Machine-learning estimates, not calculations

| Crystal | Space group | Case | Theory | Remark | Result |
|---|---|---|---|---|---|
| β-Ga2O3 | - | vanadium diffusing interstitially, q=+1 | ML-estimated r²SCAN | - | migration barrier 0.71 eV |
| sapphire (Al2O3) | - | Zr in place of one Al atom beside substitutional Ta on the Al sublattice | ML-HSE06 | - | complex binding energy for total charge 0 1.52 eV |
| BeO | P63mc | interstitial Au diffusion, wurtzite, charge -1 | surrogate r2SCAN | - | long-range migration barrier 0.9 eV |
| germanium | - | vacancy of Ge next to interstitial Na | ML-HSE06 | shallow levels aren't counted | 0/-1 level relative to the VBM 0.08 eV |
| rhombohedral LaAlO3 | - | Sn on the Al site beside a N_O substitution | ML-estimated HSE06 | shallow levels aren't counted | ε(+1/0) referenced to the valence band edge 1.61 eV |
| SiC | - | Bi(C) diffusing via V(C) in the +1 charge state, 4H | ML-estimated r2SCAN | - | kinetic barrier to long-range diffusion 6.15 eV |
| cubic Sc2O3 | Ia-3 | S-on-O substitution immediately neighbouring an extra Cl atom between lattice sites | ML-predicted HSE06 | - | charge-conserving binding energy for S_O(0) + Cl_i(+1) → S_O–Cl_i(+1) 0.65 eV |
| ZB GaAs | - | Sc on Ga's site next to interstitial H | ML-estimated HSE06 | - | binding energy for E_F pinned at the conduction band's bottom 0.33 eV |